Estimated by a model fitted to DFT

formula & method & remark & work of separation [J/m²] \\
\hline
LaScO$_{3}$(001)/InGaAs$_{2}$(100) [zincblende (110)] interface & estimated r²SCAN+rVV10 & - & 1.38 \\
I-42d CuGaSe2(110) on F-43m AlSb(110) & estimated r²SCAN+rVV10 & - & 0.51 \\
RbAlF$_{4}$(001)/BaTiF$_{6}$(10$\bar{1}$0) interface & estimated r²SCAN+rVV10 & - & 0.11 \\
Th(110)/Pd$_{5}$B$_{2}$(201) interface & estimated r²SCAN+rVV10 & - & 3.87 \\
Ti$_{5}$Si$_{3}$(0001)/NbPd$_{3}$(101) interface & estimated r²SCAN+rVV10 & - & 4.6 \\
cubic CdS(110)/RbSmS$_{2}$(10$\bar{1}$4) interface & estimated r²SCAN+rVV10 & - & 0.64 \\
BeS(110)/KTbS$_{2}$(10$\bar{1}$4) interface & estimated r²SCAN+rVV10 & - & 0.35 \\
Cmcm VB(010) on Pm-3m YAg(100) & estimated r²SCAN+rVV10 & - & 3.21 \\
TiB(210) covered by Sc(0001) & estimated r²SCAN+rVV10 & this method has passed no lab check, and failed one on pairs that react & 3.29 \\
HfGeO$_{4}$(112)/CaSO$_{4}$(100) interface & estimated r²SCAN+rVV10 & - & 1.29 \\
CuAl$_{2}$(110)/Mg(0001) interface & estimated r²SCAN+rVV10 & - & 1.67 \\
I4/mcm Zr2Si(001) on I-42d SiO2(001) & estimated r²SCAN+rVV10 & this method failed a lab check: work of separation & 3.02 \\
Cu$_{15}$Si$_{4}$(110)/K(110) interface & estimated r²SCAN+rVV10 & - & 1.23 \\
Pm-3m Cu3Au(110) on P4/nmm SrHCl(001) & estimated r²SCAN+rVV10 & this method failed a lab check: work of separation & 0.46 \\
HfMo$_{2}$(110)/NaAlF$_{4}$(010) interface & estimated r²SCAN+rVV10 & this method failed a lab check: work of separation & 0.6 \\
Zr$_{3}$AlN(001)/TaIrTe$_{4}$(001) interface & estimated r²SCAN+rVV10 & - & 1.48 \\